Surrogate-model predictions (not calculations).

crystal  theory  remark  work of separation per unit area [J/m²]
Mg(0001) [P6₃/mmc]/K₃As(0001) [P6₃/mmc], lattice match 2  ML-r2SCAN+rVV10  this method failed a lab check  0.3
ScPt(111) [Pm3̄m]/SrZn₂Bi₂(101̄1) [P3̄m1]  ML-r2SCAN+rVV10  this method failed a lab check  1.7
P-3m1 MgO2H2(0001) on I4/mcm Nb5Ge3(101)  ML-r2SCAN+rVV10  this method failed a lab check  0.9
Cu₃VS₄(110) [P4̄3m]/FePt(001) [P4/mmm], lattice match 3  ML-r2SCAN+rVV10  this method failed a lab check  2.2
Ta₂GaC(0001) [P6₃/mmc]/Lu₂O₃(100) [Ia3̄]  ML-r2SCAN+rVV10  this method failed a lab check  1.9
MgTe(101̄0) [P6₃mc]/GeO₂(101̄1) [P3₁21]  ML-r2SCAN+rVV10  this method failed a lab check  1.4
PbTiO₃(100) [P4mm]/CsS(101) [Immm]  ML-r2SCAN+rVV10  this method failed a lab check  0.7
Ti₅Si₃(0001) [P6₃/mcm]/ZnGa₂S₄(100) [I4̄]  ML-r2SCAN+rVV10  this method failed a lab check  2.4
Mo₂N(001) [I4₁/amd]/SnO(001) [P4/nmm]  ML-r2SCAN+rVV10  this method failed a lab check  1.3
Fm-3m Pb(110) on Pnma BaH2(100)  ML-r2SCAN+rVV10  this method failed a lab check  0.6
WN(0001) [P6̄m2]/CaZnF₄(112) [I4₁/a]  ML-r2SCAN+rVV10  this method failed a lab check  1.7
Sc₂Se₃(001) [Fddd]/CoSi(100) [P2₁3]  ML-r2SCAN+rVV10  this method failed a lab check  1.2
Fm-3m LaSe(100) on Fm-3m GeTe(110)  ML-r2SCAN+rVV10  this method failed a lab check  1.1
KBr(100) [Fm3̄m]/AlInAs₂(100) [P4̄m2] [zincblende (110)]  ML-r2SCAN+rVV10  this method failed a lab check  0.2
BaWO₄(001) [I4₁/a]/Cu₂ZnGeTe₄(001) [I4̄]  ML-r2SCAN+rVV10  this method failed a lab check  0.5
Ba₄As₂O(110) [I4/mmm]/Ga₂O₃(011̄2) [R3̄c]  ML-r2SCAN+rVV10  this method failed a lab check  1.0
NdOCl(001) [P4/nmm]/AlSb(110) [F4̄3m]  ML-r2SCAN+rVV10  this method failed a lab check  0.2
R-3m Bi(0001) on Cmce BaSiN2(010)  ML-r2SCAN+rVV10  this method failed a lab check  0.4
F-43m ZnSe(100) on Fd-3m La2Zr2O7(110)  ML-r2SCAN+rVV10  this method failed a lab check  0.8
Sr₃BiN(110) [Pm3̄m]/Mo₅Si₃(100) [I4/mcm]  ML-r2SCAN+rVV10  this method failed a lab check  1.9
I-42d CuPN2(101) on R-3c AlF3(01-12)  ML-r2SCAN+rVV10  this method failed a lab check  0.6
ScS(100) [Fm3̄m]/Ni₃N(0001) [P6₃22]  ML-r2SCAN+rVV10  this method failed a lab check  2.7
NbSe₂(0001) [P6₃/mmc]/MgCN₂(011̄2) [R3̄m], lattice match 2  ML-r2SCAN+rVV10  this method failed a lab check  0.3
Fm-3m Al(111) on C2/c CaGa4O7(20-1)  ML-r2SCAN+rVV10  this method failed a lab check  1.5
Pa-3 CuS2(100) on Fd-3m C(111), fit 3  ML-r2SCAN+rVV10  this method failed a lab check  2.6
Cu₂GeTe₃(101) [Imm2]/Cr₂AlC(0001) [P6₃/mmc]  ML-r2SCAN+rVV10  this method failed a lab check  3.0
Bi(0001) [R3̄m]/TiN(100) [Fm3̄m]  ML-r2SCAN+rVV10  this method failed a lab check  0.6
P-4m2 CdZnTe2(001) [zincblende (100)] on P21/m TaS3(10-1)  ML-r2SCAN+rVV10  this method failed a lab check  0.3
ZnPdF₆(011̄2) [R3̄]/MgAl₂O₄(111) [Fd3̄m]  ML-r2SCAN+rVV10  this method failed a lab check  2.0
P21/c PrCuS2(001) on R-3m KPrS2(0001)  ML-r2SCAN+rVV10  this method failed a lab check  0.4
Fm-3m LiI(110) on Fd-3m ZnGa2O4(100)  ML-r2SCAN+rVV10  this method failed a lab check  1.1
Fm-3m Pt(110) on Fm-3m ErSb(100)  ML-r2SCAN+rVV10  this method failed a lab check  3.3